Surrogate-model predictions for real and hypothetical materials (not first-principles results):

Crystal, Symmetry, System, Method, Formation energy of a close antisite pair [eV]
La3Ni3Sb4Pt8, Cmmm, "Ni and Sb on each other's sites, charge: 0", ML-r²SCAN, 1.38
Cs8UGa12Co, R-3c, "Cs–Ga antisite pair, charge: 0", ML-r²SCAN, 2.15